Throughout this document, values are a machine-learned model's estimates of what the named functional would produce, not calculations or measurements. Some random noise has been added.

We consider the Br_Si-Va_Ge complex in zinc-blende SiGe (F-43m, No. 216, an ordered alloy), for which the estimated HSE06 hybrid DFT binding energy (positive if they attract) (between neutral defects) is about 2.38 eV.
The estimated HSE06 hybrid DFT functional places the pair binding energy for neutral pair from neutral constituents (positive means attraction) for Cd on Si's site next to Re on Si's site in diamond cubic Si (Fd-3m) at 0.2 eV.
If estimated HSE06 hybrid DFT is used for the aluminum interstitial added to a vacancy decorated with one In on adjacent substitutional sites in α-Ge (remark: all defects neutral), the resulting binding energy of the added interstitial is about 4.3 eV.
For N_i-Pt_i in α-Ge, the association energy for neutral defects (energy released on pairing) at the estimated HSE06 hybrid DFT level of theory is 2.05 eV.
Estimated HSE06 hybrid DFT puts the association energy (positive means attraction) for neutral pair from neutral constituents for a Sb substitutional next to a Zr substitutional (SbGe–ZrGe) in diamond-cubic Ge (Fd3̄m) at 1.0 eV.
We report the estimated HSE06 hybrid DFT complex binding energy for neutral pair from neutral constituents (energy cost of separating the pair) for the Ta–W complex (Ta_Ge–W_i) in zinc-blende Si0.5Ge0.5 (modeled as an ordered alloy) as 1.4 eV.
Here the total vacancy-dopant binding energy for a monovacancy with one N and two Mg substituted in its first shell in silicon (remark: all defects neutral) is given by estimated HSE06 hybrid DFT as 6.3 eV.
Density functional theory with estimated HSE06 hybrid DFT puts the Eb for neutral defects (energy released on pairing) for Fe_Si-Se_Ge in zinc-blende Si0.5Ge0.5 (chemically ordered alloy) at about 1.9 eV.
In the case of an extra boron atom between lattice sites held at a single Sn4V defect in diamond-cubic Ge (Fd-3m) (remark: all defects neutral), the stepwise interstitial binding energy from estimated HSE06 hybrid DFT is 4.5 eV.
For the association energy for neutral pair from neutral constituents (positive if bound) of the (Hf_Ge–W_Ge) defect complex in diamond-cubic germanium (Fd-3m), estimated HSE06 hybrid DFT yields 1.59 eV.
Question: For the Re(Si)–Pt(i) center in elemental silicon (Si), what is the E_bind (neutral pair from neutral constituents, > 0 is attractive) in estimated HSE06 hybrid DFT? Answer: 2.93 eV.
